formula, symmetry, functional, total solar absorptance of an opaque surface [%]
Pt-Zn compound Pt3Zn7, C2/m, ML-r2SCAN, 27.5
SrPdPtTa, R3, ML-r2SCAN, 50.5
ScTa3In2AgP2, Cmmm, ML-r2SCAN, 46.0
Ca-Cu-Li compound Ca5Cu2Li, I4/mcm, ML-r2SCAN, 23.7
Ir-Cu-In compound IrCuIn2, Amm2, ML-r2SCAN, 38.0
Nb-Zn-Ni-Pd compound Nb4ZnNi6Pd, P1, ML-r2SCAN, 36.7
Ta-W-Cr-Mn compound TaWCrMn, F-43m, ML-r2SCAN, 38.7
CsLa2Sc4Ti2P9, R3m, ML-r2SCAN, 59.8
Mg-Ir-Rh-Ga compound MgIr4RhGa2, P4/mmm, ML-r2SCAN, 40.6
Sr2MgPt4As3, P-4m2, ML-r2SCAN, 47.4
europium cadmium arsenide Eu2CdAs3, Cmcm, ML-r2SCAN+rVV10, 63.1
SrTi2Au2Sn2, R-3m, ML-r2SCAN, 52.0
ordered Sr0.375Ca0.625, Cmmm, ML-r2SCAN, 26.0
Sc-In-Al compound ScInAl6, Cmmm, ML-r2SCAN, 23.7
barium silver arsenide Ba2Ag6As3, P-62m, ML-r2SCAN, 59.0
CeYTeP2, P4/m, ML-r2SCAN+rVV10, 58.6
Sr-Mn-Ga-Rh compound Sr2Mn2Ga4Rh9, P-3c1, ML-r2SCAN, 40.9
Hf8Sc3Pb3N7, P63/mcm, ML-r2SCAN, 43.1
Y-Pd-In-Sn compound YPd2InSn, P4/nmm, ML-r2SCAN, 38.3
Sc-Cu-Rh compound Sc2CuRh9, P4/mmm, ML-r2SCAN, 27.6
scandium silver silicide Sc2AgSi2, P4/mbm, ML-r2SCAN, 49.2
HoZn2, P6/mmm, ML-r2SCAN, 36.6
CrGa5TcRh4, P4/mmm, ML-r2SCAN, 45.8
HfTa4V5Cu10Ni6, P31m, ML-r2SCAN, 38.2
Sc-Cu-In compound ScCuIn2, Cmcm, ML-r2SCAN+rVV10, 42.9
Sr-Ir-Ag-Bi compound Sr2Ir3AgBi4, R-3m, ML-r2SCAN, 44.8
MoCo6Ge, P-6m2, ML-r2SCAN, 34.9
Mo2IrNC, P4/mmm, ML-r2SCAN, 34.0
Y2HfSc2Pd5Au2, P-31m, ML-r2SCAN, 41.9
AcRhIn2, Cmcm, ML-r2SCAN, 45.0
tantalum palladium telluride TaPd6Te, P4/mmm, ML-r2SCAN, 43.3
Ac4La8Zr2GaBi9, Cc, ML-r2SCAN+rVV10, 56.7